Source of all values: a machine-learned model estimating the named method's output, not calculations or measurements. Some random noise has been added.

Going by surrogate r2SCAN, the relaxed separation work (lower of the values for leaving the impurity on the film or on the substrate) for Sn(100) bonded to CeO2(111) (fluorite structure) with Cr at an areal density of 3.5 nm^-2 in between (remark: not checked against measurements) should be 1.2 J/m².
We report the surrogate r2SCAN+rVV10 relaxed work of separation (impurity left on the energetically preferred surface) for Al(001) bonded to ReB2(10-10) (rhenium diboride structure) with C at a coverage of 0.62 ML in between (remark: this method has passed no lab check, and failed one on pairs that react) as 2.8 J/m².
Surrogate r2SCAN+rVV10 puts the work of separation after relaxation for Nb(110)/PtCoO2(01-12) (delafossite structure) with O at a coverage of 3/4 ML between film and substrate (remark: this method has passed no lab check, and failed one on pairs that react) at 1.9 J/m².
Modelling Pd(111) on C-ended tungsten carbide-type WC(0001) with O at 12.5 atoms per nm² where the two meet (remark: this method has passed no lab check, and failed one on pairs that react) with surrogate r2SCAN+rVV10, one finds that the interfacial work of separation is 0.5 J/m2.
System: a film of Al3Sc(111) on FeB-type TiSi(001) with C at a dose of 1.1e15 cm^-2 at the interface (remark: not checked against measurements); functional: surrogate r2SCAN; interfacial work of separation: 2.25 J/m².
[surrogate r2SCAN] The relaxed work of separation for Pd(001) on RuO2(101) (rutile structure) with 1.2e15 B atoms per square centimetre between them (remark: not checked against measurements) is 2.6 J/m2.
Method: surrogate r2SCAN; property: work of separation after relaxation; structure: the Ni(111)/N-ended TaN(11-21) (ε-TaN structure) junction incorporating 8.6 atoms of C per square nanometre (remark: not checked against measurements); value: 2.4 J/m2.
When TiAl(101) in contact with HfO2(-111) (baddeleyite structure) across an interface containing Cl at a dose of 9.9e14 cm^-2 (remark: not checked against measurements) is treated with surrogate r2SCAN, the relaxed work of adhesion is 0.1 J/m².
The surrogate r2SCAN functional places the work of separation for the Pd(001)/Pd-ended delafossite-type PdCoO2(0001) interface after the addition of an amount of Si equivalent to 0.82 ML (remark: not checked against measurements) at 4.8 J/m².
The relaxed separation work (lower of the values for leaving the impurity on the film or on the substrate) that surrogate r2SCAN+rVV10 assigns to the Au(111)/Ti-ended PbTiO3(100) (tetragonal perovskite structure) stack with N at an areal density of 4.6 nm^-2 between the layers (remark: this method failed a lab check: a work of adhesion's change between two substrates) is 0.82 J/m².
Q: What is the surrogate r2SCAN relaxed separation energy per unit area for the Al(111)/TiSi2(010) (C49 structure) stack with 12.8 atoms of F per square nanometre between the layers (remark: not checked against measurements)? A: 0.2 J/m2.
Based on surrogate r2SCAN+rVV10, the work of separation after relaxation for ZrN(110) (rock salt structure) coated with Cr(110), with 7.9e14 atoms/cm² of Si at the boundary (remark: this method has passed no lab check, and failed one on pairs that react) is estimated at about 3.5 J/m².
Based on surrogate r2SCAN, the relaxed work of separation (impurity left on the energetically preferred surface) for an interface holding S at a dose of 4.8e14 cm^-2 between Co(0001) and rock salt-type LiF(001) (remark: not checked against measurements) is estimated at 0.1 J/m².
We report the surrogate r2SCAN relaxed work of separation (impurity left on the energetically preferred surface) for Zn(0001)/CrB-type NbB(111) with 1.3e15 Al atoms per square centimetre between film and substrate (remark: not checked against measurements) as about 1.3 J/m².
The value we adopt for the surrogate r2SCAN+rVV10 work of adhesion (energy per area to part the interface into relaxed surfaces, leaving the impurity where the energy is lower) of the W(110)/TiC(110) (rock salt structure) stack with 12.6 atoms of Mn per square nanometre between the layers (remark: this method has passed no lab check, and failed one on pairs that react) is 4.9 J/m2.
The short answer is that the surrogate r2SCAN relaxed interfacial work of separation for the Cu(111)/Fe2P-type Pd2Si(0001) stack with a sheet density of 1.2e15 B atoms per cm² between the layers (remark: not checked against measurements) is 1.8 J/m².
For Si-ended Ti3SiC2(0001) (312 MAX structure) coated with AgMg(110), with 1.2e15 atoms/cm² of Zr at the boundary (remark: not checked against measurements), surrogate r2SCAN gives the separation energy per unit area (after relaxation, impurity kept on the side that minimizes the energy) as 2.3 J/m2.
The entry for the Ni(001)/BiOCl(001) (matlockite structure) junction incorporating 0.69 ML of P (remark: not checked against measurements) records the surrogate r2SCAN work of separation (relaxed separated slabs minus the joined interface, per unit area, with the impurity on its preferred side) as about 0.08 J/m2.
